Crystal, Space group, Case, Functional, Remark, Result
Cs10RbNa5Sb2As4P4, P21/m, -, ML-r²SCAN+rVV10, -, bulk modulus B 19 GPa
crystalline ReWN2 on amorphous Al2O3 with 4.5 O/nm² between them, -, -, ML-r²SCAN, a learned potential made the glass, unrelaxed work of separation 3.1 J/m²
(012)-oriented Nb2MgO6 surface, "P2_1/c, no. 14", -, ML-r²SCAN, -, ionization potential 7.5 eV
Pt5Pd2Ga2TiCe3, "I23, no. 197", -, ML-r²SCAN, -, formation energy from the elements -1.0 eV per atom
(312)-oriented Mo7Hf surface, "P4/mmm, no. 123", -, ML-r²SCAN, -, work function 3.9 eV
(10-1)-oriented Al2Ca3As4 surface, "C2/c, no. 15", from the bulk band edges, ML-HSE06, -, ionization potential 4.1 eV
CrRhI6, C2, -, ML-r²SCAN+U+rVV10, -, average electron effective mass 2.3 m_e
KNaLaNbO5, P4/nmm, Ba on K's site, ML-DD-RSH-CAM, further charges may be stable, (+1/0) level relative to the valence band maximum 5.8 eV
AgP3N4H2, "Pna2_1, no. 33", -, ML-r²SCAN, -, modulus of rigidity (G) 46 GPa
(011)-oriented In2PbSe4 surface, "Cccm, no. 66", -, ML-r²SCAN+rVV10, -, ionization potential 6.2 eV
amorphous Hf45Zr39Al16 oxide, -, -, ML-r²SCAN+rVV10, a learned potential made the glass, Young's modulus (Y) 146 GPa
Cu(PF6)F, Imma, -, ML-r²SCAN, -, average electron effective mass 16 m_e